Estimates for ideal, clean interfaces

[ML-estimated r²SCAN+rVV10] nickel carbide (11-23)/titanium (0001) stack: work of separation W_sep = 5.9 J m-2